Machine-learning estimates, not calculations

According to estimated r²SCAN+rVV10, NbGe₂(101̄0)/SrCO₃(101) (remark: this method failed a lab check: work of separation) has a separation work of 0.83 J/m^2.
At the estimated r²SCAN+rVV10 level, cubic HfO₂(111)/Ba₂HfS₄(101) shows a separation work of 0.59 J/m^2.
According to estimated r²SCAN+rVV10, TaGe₂(0001)/YAg(111) has a separation work of 2.48 J/m^2.
According to estimated r²SCAN+rVV10, Pd₃Sn(111)/SnO₂(101) (remark: this method failed a lab check: work of separation) has a separation work of 1.64 J/m^2.
At the estimated r²SCAN+rVV10 level, Ag(110)/CuAl(101̄) shows a separation work of 2.52 J/m^2.
At the estimated r²SCAN+rVV10 level, Au(111) deposited on LiF(001) (remark: this method failed a lab check: a work of adhesion's change between two substrates) shows an ideal work of separation (W_sep) of 0.41 J/m^2.
According to estimated r²SCAN+rVV10, Fm-3m Pd(110) on P-3m1 CaCd2As2(0001) (remark: this method failed a lab check: work of separation) has a separation work of 2.55 J/m^2.
At the estimated r²SCAN+rVV10 level, Pt₅Se₄(001)/Cu(111) shows a separation work of 1.92 J/m^2.
According to estimated r²SCAN+rVV10, SrHfO₃(010)/PdSe₂(001) has a separation work of 0.76 J/m^2.
At the estimated r²SCAN+rVV10 level, PdCoO₂(011̄2)/TiPtSn(110) (remark: this method failed a lab check: work of separation) shows a separation work of 3.15 J/m^2.
According to estimated r²SCAN+rVV10, R-3m KNdTe2(0001) on F-43m CdTe(111)A has a separation work of 0.4 J/m^2.
At the estimated r²SCAN+rVV10 level, AlTi₄N₃(0001)/GaAs(111)B (remark: this method failed a lab check: work of separation) shows a separation work of 3.65 J/m^2.
At the estimated r²SCAN+rVV10 level, In(101)/CrSb(0001) shows a separation work of 1.24 J/m^2.
According to estimated r²SCAN+rVV10, LaNi₂(100)/Sc₃InN(100) has a separation work of 2.49 J/m^2.
According to estimated r²SCAN+rVV10, P4132 Mo3Al2C(100) on P63/mmc InSe(0001) (remark: this method failed a lab check: work of separation) has a separation work of 0.94 J/m^2.
At the estimated r²SCAN+rVV10 level, I4/mcm Pt3Ge(101) on Cmc21 Mg2PN3(100) (remark: this method failed a lab check: work of separation) shows a separation work of 1.68 J/m^2.
According to estimated r²SCAN+rVV10, Mo₂B(101)/Ta₂Te₃(201̄) has a separation work of 1.44 J/m^2.
At the estimated r²SCAN+rVV10 level, Fd-3m LaNi2(111) on Fm-3m NiSi2(111) shows a separation work of 2.57 J/m^2.
According to estimated r²SCAN+rVV10, Rh(111)/NiGe(001) has a separation work of 3.54 J/m^2.
According to estimated r²SCAN+rVV10, Ar(111)/cubic GaN(111)A has a separation work of 0.22 J/m^2.
According to estimated r²SCAN+rVV10, tetragonal BaTiO₃(100)/BaGeF₆(112̄0) has a separation work of 0.64 J/m^2.
At the estimated r²SCAN+rVV10 level, orthorhombic CaSnO₃(010)/FeAs₂(010) shows a separation work of 1.44 J/m^2.
At the estimated r²SCAN+rVV10 level, Zr₅Si₃(0001)/SrGa₂Te₄(010) (remark: this method failed a lab check: work of separation) shows a separation work of 1.67 J/m^2.
According to estimated r²SCAN+rVV10, V₃B₂(110)/YB₆(110) has a separation work of 4.81 J/m^2.